{"formula": "amorphous Y53Si24Ti23 oxide", "xc": "ML-r²SCAN+rVV10", "remark": "a learned potential made the glass", "Young modulus [GPa]": 106}
{"formula": "amorphous Sc42Hf26Zr22Al10 oxide", "xc": "ML-r²SCAN+rVV10", "remark": "a learned potential made the glass", "Young modulus [GPa]": 142}